Estimated by a model fitted to DFT

[estimated DFT (r2SCAN)] Ni [Fm-3m], K migration by the vacancy mechanism, fcc, on Ni's site, paired with a vacancy of Ni: migration barrier = 1.79 eV
[estimated hybrid DFT (HSE06)] zinc-blende InP [F-43m], W on In's site next to interstitial H: binding energy for neutral pair from neutral constituents (isolated defects minus complex) = 1.1 eV